Approximate values from a learned model for known or invented materials.

1. rhombohedral MoS$_{2}$(0001)/CdTe(110) stack: ML-r²SCAN+rVV10 with HSE06 band edges valence offset (film less substrate) -0.2 eV
2. InP(111)B/KNdTe$_{2}$(0001) stack, lattice match 3: ML-r²SCAN+rVV10 with HSE06 band edges (remark: 4f levels left out) valence offset (film less substrate) 0.4 eV